# Output of a DFT surrogate for known or invented materials

## Nd6Ca23 (Fm-3m)
ML-r²SCAN results
modulus of rigidity: 11.0 GPa

## Li1 O3 Ta1 (R3c), interstitial zinc atom, in the growth environment that most promotes this defect
ML-r2SCAN with HSE06 band edges results
remark: further charges may be stable
defect formation energy E^f for a mid-gap Fermi level: -0.50 eV

## Bi3 In1 O18 Si6 (R3)
ML-r²SCAN results
formation energy: -2.43 eV per atom

## a-SiO$_{2}$/UO_x/a-HfO$_{2}$
ML-r²SCAN results
remark: a learned potential made the glass; this method failed a lab check; the HfO2 is largely crystalline
V$_{t}$ shift: -0.257 V